Machine-learning estimates, not calculations

Within estimated r2SCAN+rVV10, cubic LaAlO3 (100) covered by Cu3TaSe4 (100) is found to have a work of separation of 1.13 J/m².
Within estimated r2SCAN+rVV10, Ru (0001)/MoSi-terminated A15-type Mo3Si (001) (remark: this method has passed no lab check, and failed one on pairs that react) is found to have a work of separation of 4.91 J/m².
Pd5B2 (100) covered by tetragonal MoO2 (101) was studied in estimated r2SCAN+rVV10, where its work of separation equals 2.62 J/m².
Within estimated r2SCAN+rVV10, LiZnP (110) covered by SnSe (100) (Pnma) is found to have a work of separation of 0.54 J/m².
AgInTe2 (110) covered by hexagonal Co (10-11) was studied in estimated r2SCAN+rVV10 (remark: this method failed a lab check: work of separation), where its work of separation equals 1.72 J/m².
Pm-3m YPd3(110) on Pnma MoO3(100) was studied in estimated r2SCAN+rVV10 (remark: this method failed a lab check: work of separation), where its work of separation equals 2.36 J/m².
Within estimated r2SCAN+rVV10, Li (110)/W5Si3-type W5Si3 (101) (remark: this method has passed no lab check, and failed one on pairs that react) is found to have a work of separation of 2.31 J/m².
Ca4Al6O13 (100) covered by CsHgF3 (100) was studied in estimated r2SCAN+rVV10, where its work of separation equals 1.76 J/m².
NbAs (001) covered by Ni2In3 (01-11) was studied in estimated r2SCAN+rVV10, where its work of separation equals 2.95 J/m².
Within estimated r2SCAN+rVV10, HoRh (111) covered by Nd (0001) is found to have a work of separation of 2.88 J/m².
Within estimated r2SCAN+rVV10, SrO (100) covered by Ta5N6 (0001) (remark: this method failed a lab check: work of separation) is found to have a work of separation of 1.65 J/m².
Within estimated r2SCAN+rVV10, I41/amd MoB(001) on P4132 Ta3Al2C(100) is found to have a work of separation of 4.41 J/m².
Within estimated r2SCAN+rVV10, Sr (111)/Ta-terminated TaN (10−12) (tungsten carbide type) (remark: this method has passed no lab check, and failed one on pairs that react) is found to have a work of separation of 1.83 J/m².
Pm-3m Ca3SnO(110) on Ia-3 Sc2O3(110) was studied in estimated r2SCAN+rVV10, where its work of separation equals 1.31 J/m².
Within estimated r2SCAN+rVV10, Mg4Nb2O9 (0001) covered by BeO (0001)A is found to have a work of separation of 2.93 J/m².
Within estimated r2SCAN+rVV10, P63/mmc CuS(0001) on C2/c Y2GeO5(20-1) (remark: this method failed a lab check: work of separation) is found to have a work of separation of 0.73 J/m².
Cmcm FeAl6(001) on P4132 Ta3Al2C(110) was studied in estimated r2SCAN+rVV10, where its work of separation equals 3.85 J/m².
Within estimated r2SCAN+rVV10, ZnO (10-10) covered by Hf3AlN (021) (remark: this method failed a lab check: work of separation) is found to have a work of separation of 2.89 J/m².
Within estimated r2SCAN+rVV10, YSb (100) covered by ZrN (100) is found to have a work of separation of 1.08 J/m².
NbGe2 (0001) covered by monoclinic MoO2 (10-1) was studied in estimated r2SCAN+rVV10, where its work of separation equals 1.64 J/m².
V3Sn (100) covered by Ti2InN (0001) was studied in estimated r2SCAN+rVV10, where its work of separation equals 4.08 J/m².
Within estimated r2SCAN+rVV10, Pnma La2TiO5(100) on I-42d ZnSnP2(110) is found to have a work of separation of 1.54 J/m².
FeAl6 (001) covered by NiSi2 (110) was studied in estimated r2SCAN+rVV10, where its work of separation equals 1.89 J/m².
Within estimated r2SCAN+rVV10, Li3Sb (110) covered by Bi2S3 (100) is found to have a work of separation of 0.62 J/m².
Within estimated r2SCAN+rVV10, Fm-3m ZrB12(111) on Im-3m Cs(100) is found to have a work of separation of 1.2 J/m².
P63/mmc V2AlC(0001) on R-3 CaSnO3(0001) was studied in estimated r2SCAN+rVV10 (remark: this method failed a lab check: work of separation), where its work of separation equals 0.59 J/m².
HfSe2 (0001) covered by Fe3O4 (111) was studied in estimated r2SCAN+rVV10 (remark: this method failed a lab check: work of separation), where its work of separation equals 0.66 J/m².
Hf5Te4 (110) covered by Ir3Si (001) was studied in estimated r2SCAN+rVV10, where its work of separation equals 2.89 J/m².
Within estimated r2SCAN+rVV10, Rb2PtCl6 (100) covered by Co2Si (100) (remark: this method failed a lab check: work of separation) is found to have a work of separation of 0.77 J/m².
ZrTe3 (001) covered by In (110) was studied in estimated r2SCAN+rVV10, where its work of separation equals 0.57 J/m².
Within estimated r2SCAN+rVV10, Nb5N6 (10-12) covered by CoPt (101) is found to have a work of separation of 2.29 J/m².
ZnIn2Te4 (100) covered by Cr (110) was studied in estimated r2SCAN+rVV10 (remark: this method failed a lab check: work of separation), where its work of separation equals 1.4 J/m².